crystal, symmetry, system, method, remark, result
CsLaZnTe3, Cmcm, "Zn on Cs's site, in the growth that favours it most", ML-r2SCAN+rVV10 with HSE06 band edges, further charges may be stable, formation energy in the 0 charge state with the Fermi level at the valence band maximum 1.81 eV
TaPd2Cu, Pmmn, -, ML-r2SCAN meta-GGA, -, density 13.1 g/cm³
Si2OSe3, P-4n2, -, ML-r2SCAN shifted to the HSE06 gap, -, Abbe value 17.0
ordered CeSi0.75Ge0.25, R-3, -, ML-r2SCAN meta-GGA, -, rms electron group velocity at E_F 1.41 ×10⁵ m/s